Estimates, from a fitted model

For each compound: ML-estimated band gap [electronvolts]; ML-estimated bulk modulus [GPa]; ML-estimated formation energy [eV/atom]
Na2SrSiSe4: 3.3 30.5 -1.36
CsHgSeF: 2.8 19.0 -1.47
Rb1.54Cu0.3Ti7.7O16: 2.9 137 -3.17
ZnTiN2: 2.5 155 -1.03
Er1.22Sc0.78Se3O9: 4.7 37.2 -2.07
KNa4ScSe4: 2.5 28.2 -1.46
Sr2C2S3Br4: 3.7 23.7 -1.17
ZrPN3: 3.1 200 -1.18
Ru0.95Cl0.05S1.96: 1.4 184 -0.69
BaNa2Se2: 3.2 30.1 -1.70
Na2Ga2SnTe6: 1.1 18.6 -0.56
NaLi3Bi4Se8: 0.49 38.5 -0.71
Rb2Al2Se5: 2.6 16.6 -1.24
Ti0.9V0.1O2: 2.8 202 -3.20
Na1.3Ag0.7PtI6: 1.2 16.2 -0.55
Ca2SrTeO6: 4.1 121 -2.70
GaAsS4: 2.8 22.2 -0.42
BaCd3F8: 6.7 76 -2.87
Cs2NaAuCl6: 2.0 16.6 -1.51
AlP0.05As0.95: 2.2 75 -0.61
orthorhombic Sr0.05Ba2.95SiSe5 [No. 62]: 2.9 36.1 -1.83
Cu0.59Ga0.575Ge0.336Sn0.084S2: 2.2 56 -0.65
IrF8: 2.2 10.0 -1.27
Nd4BiPbClO8: 3.0 89 -2.85
cubic AgIn4.8Ga0.2S8 [No. 227]: 1.8 73 -0.69
Cs1.98Tl0.02TeBr4I2: 1.8 13.7 -1.08
Hg0.9Ba0.1O: 2.1 60 -0.75
CsEuI3: 2.7 14.0 -1.85
Zn0.2Mg0.8Te: 3.0 40.4 -0.96
NaSrSm4C6N13: 3.6 86 -0.87
Ba3MoTa0.94Nd0.06O8.5: 3.3 77 -3.02
Sr1.89Ca0.11NiWO6: 3.2 152 -2.63